Estimated by a model fitted to DFT

estimated HSE06 gives a single Cu atom replacing Hf adjacent to an interstitial Co atom in monoclinic HfO2 (remark: shallow levels aren't counted) a E(-2/-3) − E_VBM of 4.78 eV.
ML-DFT-HSE06 gives vanadium on the silicon site adjacent to lithium on the silicon site in 4H-SiC in #186 a pairing energy for (Li_Si–vanadium_Si)^{•} formed from Li_Si^{×} + vanadium_Si^{•} (energy cost of separating the pair) of 0.5 eV.
ML-HSE06 gives the Ga_i defect as a nearest neighbour of the Li_Ga substitutional defect in wurtzite GaN a fixed-charge binding energy (q = +1) of 5.58 eV.
estimated HSE06 predicts that a complex of a Cr_i interstitial and an extra, interstitial sodium atom in monoclinic ZrO2 (remark: shallow levels aren't counted) has a transition level for +2/+1 relative to the VBM of 3.66 eV.